Estimated by a model fitted to DFT

zinc-blende BAs, Li_B-Ta_B complex
functional: ML-HSE06
binding energy (positive if they attract) (between neutral defects): 2.49 eV

bixbyite In2O3, substitutional Sn on the In site paired with one Ba atom in place of a host In atom at nearest-neighbour distance
functional: ML-estimated HSE06
binding energy of the 0 complex: 0.49 eV

diamond cubic Si (space group Fd-3m), nearest-neighbour configuration of one N atom in place of a host Si atom and an extra Si atom between lattice sites
functional: ML-estimated HSE06
binding energy of the pair in charge state -1: 3.81 eV

LiTaO3, S atom at an interstitial site carrying total charge 0, rhombohedral
functional: ML-estimated r2SCAN
migration barrier: 0.72 eV

wurtzite BeO, nearest-neighbor pair of a Ni interstitial and Ti at a Be site
functional: ML-predicted HSE06
remark: shallow levels aren't counted
+3/+2 ionization level above the VBM: 2.57 eV

zinc-blende ZnS, complex of Zn occupying one S site and one F atom in an interstitial position at nearest-neighbour separation
functional: ML-estimated HSE06
defect-pair binding energy for Zn_S(+2) + F_i(-1) → Zn_S–F_i(+1): 1.58 eV

Sc2O3 (space group Ia-3), interstitially diffusing Br carrying total charge +1, bixbyite
functional: ML-estimated HSE06
migration barrier: 1.61 eV

monoclinic ZrO2 (space group P21/c), N_i interstitial beside Zn on the Zr site
functional: ML-estimated HSE06
remark: shallow levels aren't counted
thermodynamic -3/-4 level above the valence band: 4.13 eV